Estimates for ideal, clean interfaces

## AgAlTe2(101)/CrSi2(10-10) interface
ML-estimated r²SCAN+rVV10 results
work of separation: 1.5 J/m^2

## calcium hexaboride-type YB6(111)/TiAl(101) interface
ML-estimated r²SCAN+rVV10 results
remark: this method has passed no lab check, and failed one on pairs that react
work of separation: 3.1 J/m^2

## HoAs(100)/YSF(10-10) interface
ML-estimated r²SCAN+rVV10 results
remark: this method failed a lab check: work of separation
work of separation: 0.7 J/m^2

## MnIr(112)/ZrRu(110) interface
ML-estimated r²SCAN+rVV10 results
work of separation: 4.3 J/m^2

## Ni2Ge(100)/triclinic HfZrO4(001) [baddeleyite (001)] interface
ML-estimated r²SCAN+rVV10 results
remark: this method failed a lab check: work of separation
work of separation: 1.4 J/m^2

## Ir(110)/PtSn(10-10) interface
ML-estimated r²SCAN+rVV10 results
work of separation: 3.2 J/m^2

## ThSe(100)/Ge(111) interface
ML-estimated r²SCAN+rVV10 results
remark: this method failed a lab check: work of separation
work of separation: 1.6 J/m^2

## Os(0001) on NbN(001) (rock salt structure)
ML-estimated r²SCAN+rVV10 results
remark: this method has passed no lab check, and failed one on pairs that react
work of separation: 3.8 J/m^2

## FeSn(0001)/SrGeTeO6(11-20) interface
ML-estimated r²SCAN+rVV10 results
remark: this method failed a lab check: work of separation
work of separation: 2.5 J/m^2

## α-W(111)/Co2FeAl(111) interface
ML-estimated r²SCAN+rVV10 results
work of separation: 5.2 J/m^2

## ThN(100)/BaBr2(100) interface
ML-estimated r²SCAN+rVV10 results
remark: this method failed a lab check: work of separation
work of separation: 0.6 J/m^2

## V2C(110)/cubic ZrO2(110) interface
ML-estimated r²SCAN+rVV10 results
remark: this method failed a lab check: work of separation
work of separation: 3.5 J/m^2

## Fm-3m YP(100) on Fm-3m Rh(100)
ML-estimated r²SCAN+rVV10 results
work of separation: 3.2 J/m^2

## HfTe5(010)/Mg2Ge(111) interface
ML-estimated r²SCAN+rVV10 results
remark: this method failed a lab check: work of separation
work of separation: 0.4 J/m^2

## MoP(10-10)/AgGaTe2(110) interface
ML-estimated r²SCAN+rVV10 results
remark: this method failed a lab check: work of separation
work of separation: 0.8 J/m^2

## Fm-3m Co2MnGe(111) on Fm-3m Al(111)
ML-estimated r²SCAN+rVV10 results
work of separation: 4.2 J/m^2